Values estimated by a neural network for materials that may not exist (not first-principles results)

Calculations on hexagonal Na6TeH2Se (#187) with ML-r2SCAN meta-GGA yield a CBM effective mass of 0.33 mₑ. With ML-r2SCAN meta-GGA, we obtain for cubic AlOsTaMg (#216) a CBM effective mass of 0.40 mₑ. Calculations on orthorhombic Mg3SiO (#74) with ML-r2SCAN meta-GGA yield a CBM effective mass of 0.216 mₑ. Calculations on triclinic HfAg3Y3Te8 (#1) with ML-r²SCAN+rVV10 yield a CBM effective mass of 0.67 mₑ. Calculations on FeGeF7 (P21/m) with ML-r²SCAN+U yield a CBM effective mass of 29 mₑ. Calculations on tetragonal Cu4BaSeS2 (#123) with ML-r2SCAN meta-GGA yield a CBM effective mass of 0.36 mₑ. With ML-r²SCAN+rVV10, we obtain for Cs8K7NaO8 (Cmce) a CBM effective mass of 0.47 mₑ. With ML-r2SCAN meta-GGA, we obtain for Nb2RuPtSn2 (I-42d) a CBM effective mass of 0.41 mₑ. Calculations on monoclinic RbAu (rubidium auride) (#14) with ML-r²SCAN+rVV10 yield a CBM effective mass of 0.43 mₑ. With ML-r²SCAN+rVV10, we obtain for hexagonal Li2K2TeS (#194) a CBM effective mass of 0.35 mₑ. With ML-r²SCAN+rVV10, without spin-orbit coupling, over all directions, we obtain for C2H7O8PSr (P21/c) a CBM effective mass of 8.6 mₑ. Calculations on tetragonal Sr4AsS2Br (#139) with ML-r²SCAN+rVV10 yield a CBM effective mass of 0.40 mₑ.